Values estimated by a neural network for possibly hypothetical materials:

When the (100) surface of La5MnTe4 (I4/m) is calculated with ML-r2SCAN+rVV10, the workfunction is 2.95 eV.